A fitted model's guesses for materials that may not exist (not calculations)

| Compound | Symmetry | Theory | ρλ along the worst axis [×10⁻¹⁶ Ω m²] |
|---|---|---|---|
| Ba<sub>5</sub>Ti<sub>3</sub>CoPt<sub>4</sub> | C2/m, No. 12 | ML-r²SCAN | 66 |
| Y<sub>3</sub>As<sub>2</sub>B<sub>2</sub>N<sub>3</sub> | I4/mmm, No. 139 | ML-r²SCAN | 277 |
| Pt5Nb6Pd | Immm | ML-r²SCAN | 10.9 |
| Ca<sub>5</sub>ZnGa<sub>2</sub> | I4/mcm, No. 140 | ML-r²SCAN | 33.2 |
| Y2Ni2Bi | Cmmm | ML-r²SCAN | 26.8 |
| Ti4CrSn | Cmcm | ML-r²SCAN | 60 |
| ScPtGaCr<sub>4</sub> | P4/mmm, No. 123 | ML-r²SCAN | 38.2 |
| Ca<sub>2</sub>ScRhO<sub>6</sub> | P2<sub>1</sub>/c, No. 14 | ML-r²SCAN | 42.1 |
| Hf<sub>3</sub>Sc<sub>2</sub>Rh<sub>3</sub>F | Pnma, No. 62 | ML-r²SCAN | 52 |
| Sc<sub>10</sub>Nb<sub>2</sub>Ga<sub>3</sub>Rh<sub>3</sub> | P4/mmm, No. 123 | ML-r²SCAN | 47.1 |
| Ba<sub>2</sub>In<sub>7</sub>Sn | P-4m2, No. 115 | ML-r²SCAN | 110 |
| Al<sub>10</sub>Ga<sub>2</sub>Sn<sub>4</sub>Ru<sub>5</sub> | Ibam, No. 72 | ML-r²SCAN | 68 |
| V<sub>7</sub>Au<sub>6</sub> | R-3m, No. 166 | ML-r²SCAN | 35.4 |
| Ca3Pd2Ag2 | Cmmm | ML-r²SCAN | 19.7 |
| UNiTaO | P4/nmm, No. 129 | ML-r²SCAN | 55 |
| Al<sub>5</sub>TiZr<sub>6</sub> | Immm, No. 71 | ML-r²SCAN | 26.7 |
| Lu<sub>3</sub>MnIn<sub>5</sub> | P-62m, No. 189 | ML-r²SCAN | 31.2 |
| MoAu<sub>2</sub>Cu | P4/mmm, No. 123 | ML-r²SCAN | 13.1 |
| Mg<sub>2</sub>InGa<sub>3</sub> | C2/c, No. 15 | ML-r²SCAN | 11.9 |
| Pt<sub>3</sub>Ag<sub>4</sub> | C2/m, No. 12 | ML-r²SCAN | 17.8 |
| Ca<sub>3</sub>Ni<sub>25</sub>B<sub>6</sub>C | I4<sub>1</sub>/amd, No. 141 | ML-r²SCAN | 22.9 |
| BaPdPtGe | P2/m, No. 10 | ML-r²SCAN+rVV10 | 116 |
| MgIn<sub>8</sub>Cu<sub>14</sub>Pt | P-1, No. 2 | ML-r²SCAN | 16.7 |
| La<sub>2</sub>RhS | R-3m, No. 166 | ML-r²SCAN+rVV10 | 20.6 |
| Y<sub>2</sub>Rh<sub>2</sub>Sn | C2/c, No. 15 | ML-r²SCAN | 27.5 |
| AgTi2Te4 | P2/m | ML-r²SCAN+rVV10 | 128 |
| Ru<sub>2</sub>Ni<sub>4</sub>In | C2/m, No. 12 | ML-r²SCAN | 16.9 |
| Ir5Al4Si | R-3m | ML-r²SCAN | 21.6 |
| La<sub>8</sub>Ga<sub>2</sub>Al | Immm, No. 71 | ML-r²SCAN+rVV10 | 28.1 |
| Nb<sub>2</sub>FeSi<sub>2</sub> | P4/mbm, No. 127 | ML-r²SCAN | 40.1 |
| Sc<sub>2</sub>MnAlBi | P2<sub>1</sub>/m, No. 11 | ML-r²SCAN+rVV10 | 68 |
| CaGa<sub>13</sub>P<sub>2</sub>Rh<sub>6</sub> | Cmme, No. 67 | ML-r²SCAN | 59 |